Estimates from a network trained on simulations for known or invented materials (not calculations).

Mg2TeSe (P3m1) was studied in ML-r2SCAN and r2SCAN+rVV10, where its static εr equals 7.1.